Neural-network predictions for real and hypothetical materials (not simulated directly).

Nd2TaAl6 (Cmmm) was studied in ML-DFT (r2SCAN), where its compression modulus equals 86 GPa.